Output of a DFT surrogate (not simulated directly)

Calculations on CaScAsBr2 in P63mc with ML-r2SCAN yield a mean atomic volume of 28.3 Å³/atom.
Calculations on Y12Sc7Al4Ni2 in P-1 with ML-r2SCAN yield an unscreened Drude plasma frequency ħω_p of 1.44 eV.
With ML-r2SCAN, we obtain for HfTiNb2O8F2 in P2_1 a largest thin-film piezoelectric coefficient e_31,f of 0.347 C/m2.
With ML-r2SCAN, we obtain for calcium metaphosphate in P2_12_12_1 a maximum longitudinal piezoelectric voltage coefficient of 23 mV m/N.